Estimates, from a fitted model

Columns: ML-estimated bandgap [electron volts]; ML-estimated melting point [K]
TlCrP2S7 is 1.49, 980
Cs2AgBiI0.1Br5.9 is 2.16, 820
Mn0.9212Co0.0588Cu2.05Sn0.99Se4 is 1.25, 1000
Cs8RbFe4RhCl24 is 1.89, 790
CuTi1.53Sn0.47S4 is 0.34, 1300
Be3In2Si6Se14.4S3.6 is 2.68, 1100
SrGaAsO is 1.79, 1500
MgZnFe3Se3S2 is 1.23, 1400
Be6Co3Sn6S6N10 is 1.67, 1500
RbCl0.98Br0.02 is 8.24, 970
K0.05Na0.95BW2O8 is 3.76, 1200
CuGa0.4In0.6Te2 (I-42d, tetragonal) is 1.11, 1100
Ca4BiPt3O12 is 1.55, 1700
GaAgF2Se6 is 2.01, 670
Mg0.97Ge0.03S is 4.84, 2000
Ag3MoO4F is 3.03, 890